Crystal; Theory; Remark; Result
LaScO3/PbSn0.5Hf0.5O3 heterostructure, (001) orientation, at the in-plane lattice constant of PrScO3; an ML model of a dielectric-dependent hybrid+SOC; this method failed a lab check; conduction-band edge of PbHf0.5Sn0.5O3 above that of LaScO3 -2.25 eV
β-Al1.25Ga0.75O3/β-Al0.25In0.25Ga1.5O3 on β-Ga2O3(−201); an ML model of a dielectric-dependent hybrid+SOC; this method failed a lab check; conduction-band edge of β-Al0.25In0.25Ga1.5O3 above that of β-Al1.25Ga0.75O3 -0.92 eV
KNb0.75Sb0.25O3/BaZr0.5Ti0.5O3 on SrTiO3(001); an ML model of a dielectric-dependent hybrid+SOC; this method failed a lab check; conduction-band edge of BaZr0.5Ti0.5O3 above that of KNb0.75Sb0.25O3 1.15 eV
LaY0.5Al0.5O3/KNbO3 heterostructure, (001) orientation, at the in-plane lattice constant of KTa0.5Nb0.5O3; an ML model of a dielectric-dependent hybrid+SOC; this method failed a lab check; conduction-band edge of KNbO3 above that of LaAl0.5Y0.5O3 -3.71 eV
Na0.5Ag0.5NbO3/BaSnO3 heterostructure, (001) orientation, at the in-plane lattice constant of SrTiO3; an ML model of a dielectric-dependent hybrid+SOC; this method failed a lab check; conduction-band edge of BaSnO3 above that of Ag0.5Na0.5NbO3 0.08 eV
Na0.5Ag0.5SbO3/KTa0.5Sb0.5O3 on KSbO3(001); an ML model of a dielectric-dependent hybrid+SOC; this method failed a lab check; conduction-band edge of KTa0.5Sb0.5O3 above that of Na0.5Ag0.5SbO3 2.66 eV
PbTiO3/NaNb0.5Ta0.5O3 heterostructure, (001) orientation, at the in-plane lattice constant of LaAlO3; an ML model of a dielectric-dependent hybrid+SOC; this method failed a lab check; conduction-band edge of NaTa0.5Nb0.5O3 above that of PbTiO3 0.13 eV
Pb0.5Ba0.5HfO3/BiScO3 heterostructure, (001) orientation, at the in-plane lattice constant of BiLuO3; an ML model of a dielectric-dependent hybrid+SOC; this method failed a lab check; conduction-band edge of BiScO3 above that of Ba0.5Pb0.5HfO3 -0.72 eV
LaInO3/K0.5Na0.5Nb0.5Sb0.5O3 heterostructure, (001) orientation, at the in-plane lattice constant of LaAlO3; an ML model of a dielectric-dependent hybrid+SOC; this method failed a lab check; conduction-band edge of K0.5Na0.5Nb0.5Sb0.5O3 above that of LaInO3 -0.72 eV
LaScO3/PbTiO3 heterostructure, (001) orientation, at the in-plane lattice constant of NdScO3; an ML model of a dielectric-dependent hybrid+SOC; this method failed a lab check; conduction-band edge of PbTiO3 above that of LaScO3 -2.76 eV
Bi0.5Y0.5GaO3/BaTiO3 heterostructure, (001) orientation, at the in-plane lattice constant of PrScO3; an ML model of a dielectric-dependent hybrid+SOC; this method failed a lab check; conduction-band edge of BaTiO3 above that of Y0.5Bi0.5GaO3 -1.49 eV
Pb0.5Ca0.5HfO3/BaZrO3 heterostructure, (001) orientation, at the in-plane lattice constant of KTaO3; an ML model of a dielectric-dependent hybrid+SOC; this method failed a lab check; conduction-band edge of BaZrO3 above that of Ca0.5Pb0.5HfO3 -0.57 eV